Crystal & Space group & Method & Isochoric specific heat capacity (298 K) [J/(g K)] \\
\hline
BiYSe & #62 & ML-r2SCAN meta-GGA & 0.195 \\
Sn3O2(SeO3) & Cmc21 & ML-r2SCAN+rVV10 & 0.349 \\
TiGaSbO$_{6}$ & #44 & ML-r2SCAN+rVV10 & 0.485 \\
CrSrTeO$_{6}$ & #5 & ML-r2SCAN+U & 0.457 \\